Approximate values: calculated results with some random noise added.

The conduction band offset (CBO, barrier for electrons) that approximate r2SCAN with hybrid band edges assigns to monolayer MoS2 covered by amorphous Sc0.6La0.4O1.5 (remark: a learned potential made the glass; this method failed its lab check) is 3.36 eV.
The pairing energy (positive = bound) for C_B^{+1} + C_B^{+1} ⇌ (C_B–C_B)^{+2} obtained with approximate r2SCAN for boron-site carbon neighboring boron-site carbon in hexagonal BN is -1.61 eV.
Based on approximate HSE06, the metastable acceptor level (0/-1) above Ev for zirconium-site gallium neighboring zirconium-site scandium in monoclinic O2Zr (P21/c, no. 14) (remark: the host may rearrange around Ga_Zr–Sc_Zr(0)) is estimated at 2.27 eV.
The approximate r2SCAN (Ansatz, on a learned potential's structure, mesh ang: 32) functional places the segregation energy per defect for Cu Σ11(113) GB + O_i (site 1) + O_i (site 2) in a ×2 cell at -0.6 eV.
Entry for Ge in place of Al, Ga or In at the interface of In0.5Al0.5As on In0.5Ga0.5As(001) (0.72×10¹⁴ per cm²): approximate r2SCAN energy to transfer the dopant from the In0.5Al0.5As interior to the interface = about -0.18 eV.
We consider a Bi(0001) contact to monolayer HfSe2, for which the approximate r2SCAN+rVV10 rigid work of separation is 0.83 J/m^2.
Result for Ru migration by the vacancy mechanism in Ag (Fm-3m, fcc, on Ag's site, paired with a vacancy of Ag), approximate r2SCAN level, E_f^vac: 0.53 eV.
[approximate r2SCAN+rVV10] The ideal work of separation for orthorhombic RuP2(101) grown on orthorhombic Sr3As4(110) is 1.10 J/m^2.
For W on Hf's site next to Y on Zr's site in HfZrO4 (Pc, an ordered alloy) (remark: some electrons of W_Hf–Y_Zr(-7) may be the host's own; W_Hf–Y_Zr(-7) may not be converged; some electrons of W_Hf(-6) may be the host's own; W_Hf(-6) may not be converged; the host may rearrange around W_Hf(-6)), the pairing energy (positive = bound) for W_Hf^{-6} + Y_Zr^{-1} ⇌ (W_Hf–Y_Zr)^{-7} expected from approximate r2SCAN is -0.2 eV.
For indium-site cadmium neighboring phosphorus-site nitrogen in zinc-blende InP (F-43m, no. 216), the pairing energy (positive = bound) for neutral pair from neutral constituents expected from approximate HSE06 is about 0.37 eV.
